- K4HfZrSn4I10O7 [No. 139]: ML-r²SCAN+rVV10 electron effective mass 0.50 m0
- Ga3Fe4Co10Ge3 [C2/m]: ML-r²SCAN bulk modulus 200 GPa
- Ga(010)–Hf-terminated SrHfO3(010) (orthorhombic perovskite structure) interface: ML-r²SCAN+rVV10 with HSE06 band edges φ_Bn 2.36 eV
- Al4Cd4Cu3BiTe12 [C2/m]: ML-HSE ε_∞ 8.3
- HoNiC2 [No. 38]: ML-r²SCAN electron-phonon resistivity at 300 K 65 uOhm cm
- In0.3125Ga0.6875As0.75Sb0.25/GaSb0.1875As0.8125 heterojunction on a (001) InP substrate: ML-HSE06 + SOC (remark: this method failed a lab check) valence band offset E_v(In0.3125Ga0.6875As0.75Sb0.25) − E_v(GaAs0.8125Sb0.1875) -0.01 eV
- AlAt2 [No. 166]: ML-r²SCAN+rVV10 electron effective mass 0.42 m0
- Ni2P/GaN(10-10) interface: ML-r²SCAN with HSE06 band edges (remark: this method failed a lab check) φ_Bn 0.93 eV